Ir(001) on NiGe(111) (MnP structure); ML-r2SCAN+rVV10 (remark: this method failed a lab check); interface separation energy 4.1 J/m²